Surrogate-model predictions

| compound | case | functional | charge-conserving binding energy for F_O(-1) + K_i(+1) → F_O–K_i(0) [eV] |
|---|---|---|---|
| ferroelectric orthorhombic HfO2 | K interstitial and F at a site normally held by O on neighbouring sites | ML-HSE06 | 0.64 |